compound, functional, remark, W_sep [J m-2]
TiN(001) on Ta2Si(101) (CuAl2 structure), ML-r2SCAN+rVV10, this method failed a lab check, 2.73
monoclinic ZnSiO₃(100) on top of hexagonal TlInS₂(0001), ML-r2SCAN+rVV10, this method failed a lab check, 0.82